Ru3Ga (#194) by ML-r2SCAN -> electronic DOS at the Fermi energy 0.9 per eV per atom
Fe3Sn2Ir3Pd3Rh9 (#166) by ML-r2SCAN -> electronic DOS at the Fermi energy 0.8 per eV per atom
CrCo2Sc2 (#139) by ML-r2SCAN -> electronic DOS at the Fermi energy 0.59 per eV per atom
TaNi6Ir (#123) by ML-r2SCAN -> electronic DOS at the Fermi energy 0.9 per eV per atom
ZrMnRuSi (F-43m) by ML-r2SCAN -> electronic DOS at the Fermi energy 0.48 per eV per atom
Y2Au3TiGe4 (P-4m2) by ML-r2SCAN -> electronic DOS at the Fermi energy 0.34 per eV per atom
HfAs12Pd4 (P-31m) by ML-r2SCAN -> electronic DOS at the Fermi energy 0.39 per eV per atom
Rh5Ga3 (#123) by ML-r2SCAN -> electronic DOS at the Fermi energy 0.64 per eV per atom
Ti6B4In (#63) by ML-r2SCAN -> electronic DOS at the Fermi energy 0.54 per eV per atom
Ti9C8As2 (#164) by ML-r2SCAN -> electronic DOS at the Fermi energy 0.19 per eV per atom
Cr3NbGa2 (Cmmm) by ML-r2SCAN -> electronic DOS at the Fermi energy 0.41 per eV per atom
Ca2Si4Sn2Ir2Au (I4mm) by ML-r2SCAN -> electronic DOS at the Fermi energy 0.33 per eV per atom
Y4Sn2B (I-42d) by ML-r2SCAN -> electronic DOS at the Fermi energy 0.48 per eV per atom
Ca2La6ZnAu3 (#12) by ML-r2SCAN -> electronic DOS at the Fermi energy 0.8 per eV per atom
Cs3Na2CuF9 (#164) by ML-r2SCAN -> electronic DOS at the Fermi energy 0.70 per eV per atom
Fr3Zr10In3Sb4 (#23) by ML-r²SCAN+rVV10 -> electronic DOS at the Fermi energy 0.57 per eV per atom
Ti7ZnCuAg16Pd7 (#216) by ML-r2SCAN -> electronic DOS at the Fermi energy 0.55 per eV per atom
Mn5V5Co12SiGe (#156) by ML-r2SCAN -> electronic DOS at the Fermi energy 0.39 per eV per atom
LaCuGa5 (#123) by ML-r2SCAN -> electronic DOS at the Fermi energy 0.39 per eV per atom
YIrAs (#62) by ML-r2SCAN -> electronic DOS at the Fermi energy 0.46 per eV per atom
Nb2Mo3Sn (#123) by ML-r2SCAN -> electronic DOS at the Fermi energy 0.54 per eV per atom
ScNiRhAs2 (#119) by ML-r2SCAN -> electronic DOS at the Fermi energy 0.50 per eV per atom
Y2CoCu2 (#15) by ML-r2SCAN -> electronic DOS at the Fermi energy 0.63 per eV per atom
CaMg4Al2 (P42/mnm) by ML-r2SCAN -> electronic DOS at the Fermi energy 0.43 per eV per atom
Ti4GeBi2 (I4/mcm) by ML-r2SCAN -> electronic DOS at the Fermi energy 0.8 per eV per atom
Sc4CoCu3 (#123) by ML-r2SCAN -> electronic DOS at the Fermi energy 0.63 per eV per atom
Hf7Al (#225) by ML-r2SCAN -> electronic DOS at the Fermi energy 1.1 per eV per atom
Sc2Au3Sn6 (Cmcm) by ML-r2SCAN -> electronic DOS at the Fermi energy 0.38 per eV per atom
Gd3Ni8Ba (#160) by ML-r2SCAN -> electronic DOS at the Fermi energy 0.59 per eV per atom
TiPt2Al2Ga (#26) by ML-r2SCAN -> electronic DOS at the Fermi energy 0.38 per eV per atom
Mo3Co2Ga2 (#160) by ML-r2SCAN -> electronic DOS at the Fermi energy 0.37 per eV per atom
TiMgIr2 (#225) by ML-r2SCAN -> electronic DOS at the Fermi energy 0.055 per eV per atom